Surrogate-model predictions

We ran ML-predicted r2SCAN+rVV10 on a P63/mmc Pt2Si3(0001)/Im-3m V(110) junction and found that its work of separation per unit area is 4.2 J/m^2.
When a Fm-3m NiSi2(110)/P213 RuSi(110) junction is calculated with ML-predicted r2SCAN+rVV10 (remark: this method failed a lab check: work of separation), the work of separation per unit area is 3.3 J/m^2.
We ran ML-predicted r2SCAN+rVV10 on an I4/mcm V5Si3(100)/P63/mmc Co(10-11) junction and found that its work of separation per unit area is 4.58 J/m^2.
When an Imm2 Cu2SnTe3(101)/P63/mmc Sc2O2S(0001) junction is calculated with ML-predicted r2SCAN+rVV10 (remark: this method failed a lab check: work of separation), the work of separation per unit area is 0.29 J/m^2.